Approximate values from a learned model for known or invented materials (not simulated directly)

Sr₃SiO₄S (Pnma), missing O atom | ML-DD-RSH-CAM (remark: further charges may be stable) | transition level above valence band (+1/0) 3.04 eV